{"formula": "Ba7Ag8Sn(AsO4)8", "sg": "P1", "xc": "ML-HSE06", "estimated bandgap energy [eV]": 2.92}
{"formula": "MnI2Cl", "sg": "C2", "xc": "ML-r2SCANh", "estimated bandgap energy [eV]": 0.45}
{"formula": "monolayer MoS2/IrTe2", "xc": "ML-r2SCAN+rVV10", "ideal work of separation (unrelaxed) [J/m^2]": 0.30}
{"formula": "silver copper fluoride (Ag7CuF12)", "sg": "P-1", "xc": "ML-HSE06", "estimated bandgap energy [eV]": 0.45}